Estimates for ideal, clean interfaces

Compound  Theory  Work of separation W<sub>sep</sub> [J/m²]
Al(100)/Ni<sub>3</sub>Si(100) stack  ML-estimated r2SCAN+rVV10  5.03
ThP(100)/TiSe<sub>2</sub>(0001) stack  ML-estimated r2SCAN+rVV10  1.22